Estimates from a network trained on simulations for known or invented materials (not calculations)

We ran ML-r2SCAN+D4 on a hexagonal YO$_{2}$(0001) slab (P6$_{3}$/mmc) and found that its surface energy σ is 0.58 J/m^2.